- interface between Sc0.8Ba0.2O1.4 and GaN: ML-r²SCAN with hybrid band edges (remark: a learned potential made the glass; this method failed a lab check) band offset CBM(Sc0.8Ba0.2O1.4) − CBM(GaN) 1.84 eV
- amorphous Ga0.6Al0.4O1.5 on monolayer MoS2: ML-r²SCAN with hybrid band edges (remark: a learned potential made the glass; this method failed a lab check) band offset CBM(Ga0.6Al0.4O1.5) − CBM(MoS2) 0.79 eV